Machine-learning estimates for possibly hypothetical materials (not calculations)

ML-r2SCAN+rVV10 with HSE06 band edges run on PtO2(010) (Pnnm) grown on MgO(100) (Fm-3m) finished: valence band offset Ev(PtO2) − Ev(MgO) = 0.59 eV
ML-r2SCAN+rVV10 with HSE06 band edges run on HfO2(111) (Fm-3m) grown on Ba3TiS5(001) (I4/mcm) finished: valence band offset Ev(HfO2) − Ev(Ba3TiS5) = -2.71 eV
ML-r2SCAN+rVV10 with HSE06 band edges run on Cr2O3(10-11) (R-3c) grown on Tl2O(0001) (R-3m) finished: valence band offset Ev(Cr2O3) − Ev(Tl2O) = -1.60 eV
ML-r2SCAN+rVV10 with HSE06 band edges run on TiO2(112) (I41/amd) grown on SrMg2As2(0001) (P-3m1) finished: valence band offset Ev(TiO2) − Ev(SrMg2As2) = -3.42 eV